Estimates for ideal, clean interfaces

ML-r2SCAN+rVV10 predicts that cubic SrO(100)/eulytite-type Bi4Ge3O12(100) has a work of separation of 0.65 J/m².
ML-r2SCAN+rVV10 gives hexagonal ZrB2(10-11)/orthorhombic RuGa2(001) (remark: this method failed a lab check: work of separation) a work of separation of 3.1 J/m².
ML-r2SCAN+rVV10 predicts that P42/mnm MgF2(110) on Fm-3m Na2O(110) has a work of separation of 0.64 J/m².
ML-r2SCAN+rVV10 gives cubic PtAl(100)/rhombohedral La4Ti3O12(10-14) (remark: this method failed a lab check: work of separation) a work of separation of 1.23 J/m².